Q: What does ML-r2SCAN give for a solid solution of iodine in nickel at a temperature of 600 K?
A: The ΔG_seg (bulk → GB) is -1.33 eV.

Q: What does ML-r2SCAN give for Ba in Cu at 450 K?
A: The ΔG_seg (bulk → GB) is -2.33 eV.

Q: What does ML-r2SCAN give for Mg dissolved in Co (hcp) at 550 K?
A: The ΔG_seg (bulk → GB) is -0.47 eV.

Task: estimate the ML-r2SCAN result for Si in hcp Co at 750 K.
Answer: ΔG_seg (bulk → GB) -0.25 eV

Q: What does ML-r2SCAN give for a solid solution of hafnium in silver at a temperature of 550 K?
A: The ΔG_seg (bulk → GB) is -0.10 eV.

Q: What does ML-r2SCAN give for a solid solution of bromine in palladium at a temperature of 700 K?
A: The ΔG_seg (bulk → GB) is -0.74 eV.

Task: estimate the ML-r2SCAN result for a solid solution of magnesium in platinum at a temperature of 850 K.
Answer: ΔG_seg (bulk → GB) 0.05 eV

Task: estimate the ML-r2SCAN result for a solid solution of cadmium in copper at a temperature of 650 K.
Answer: ΔG_seg (bulk → GB) -0.50 eV